* C8H10FeN12 in P-1: ML-HSE06 hybrid DFT predicted band gap 3.02 eV
* Ra₂In₂O₅ in P3̄m1: ML-r2SCAN+rVV10 κL (avg., isotopically pure, 300 K, r2SCAN-BTE) 2.74 W/m·K
* amorphous Ga–In–W–O (27.1 at.% Ga, 5.2 at.% In, 4.8 at.% W and 62.9 at.% O): ML-r2SCAN+rVV10 (remark: a learned potential made the glass) mass density 5.70 g/cc
* TiAl(101) bonded to NaCl(110) (rock salt type): ML-r2SCAN+rVV10 with HSE06 band edges electron injection barrier 1.69 eV
* Mn₂GaNiO₆ in R3̄: ML-r2SCAN+U valence-band hole effective mass 2.74 m₀
* VTcO₄ in P1̄: ML-HSEsol heat of formation -2.09 eV/atom
* ordered CdTe₀.₅S₀.₅ in I4̄2d, Va_S center, in the growth that favours it most: ML-r2SCAN+rVV10 with HSE06 band edges (remark: further charges may be stable) formation energy (EF = Eg/2) 1.21 eV
* Rb₃PO₄ (rubidium orthophosphate) in Pnma, (010) face, from the bulk band edges: ML-r2SCAN meta-GGA ionization potential (IP) 3.75 eV